# A fitted model's guesses for real and hypothetical materials

Ru$_2$ZnIn (110) surface in Fm$\bar{3}$m
functional: ML-r²SCAN+rVV10
surface energy γ: 1.96 J/m^2

Ba$_3$MnU$_2$S$_9$ in P$\bar{3}$m1
functional: ML-r²SCAN+rVV10
conduction-band effective mass: 4.5 m0

TlLaSnS$_4$ in P2$_1$/c
functional: ML-r²SCAN+rVV10
formation energy per atom: -1.23 eV atom⁻¹

CaPrN$_4$ in C2
functional: ML-DFT (r2SCAN)
formation energy per atom: -0.81 eV atom⁻¹